Estimates from a network trained on simulations for real and hypothetical materials (not calculations).

When Tb2W3O12 [Ia-3d] is calculated with ML-PBE0 (remark: 4f levels left out), the predicted E_g is 7.01 eV.
We ran ML-HSE06 on EuTeI4 [P2/c] and found that its predicted E_g is 1.61 eV.
When Li3La2As2N2 [R-3] is calculated with ML-HSE06, the predicted E_g is 0.00 eV.
We ran ML-HSE06 on BeLi3O10 [P1] and found that its predicted E_g is 1.96 eV.
We ran ML-GW (G0W0@r2SCAN) on Ca2AlTaO6 [I4/m] and found that its predicted E_g is 6.44 eV.
When Lu2MgTe4 [Fd-3m] is calculated with ML-evGW0, the predicted E_g is 2.05 eV.
When KNa3GeNb2TeO12 [C2/m] is calculated with ML-HSE06, the predicted E_g is 4.14 eV.
We ran ML-HSE06 on FrGa3Zr3Te3 [Immm] and found that its predicted E_g is 0.00 eV.
When Zr6TeO17 [Pm] is calculated with ML-GW (G0W0@r2SCAN), the predicted E_g is 4.26 eV.
We ran ML-HSE06 on RbBiHf2O6 [Imm2] and found that its predicted E_g is 4.73 eV.
When Nd4La2O9 [P21/c] is calculated with ML-HSE06 (remark: 4f levels left out), the predicted E_g is 5.23 eV.
When Y8AuP3S4 [I4/mcm] is calculated with ML-HSE06, the predicted E_g is 0.00 eV.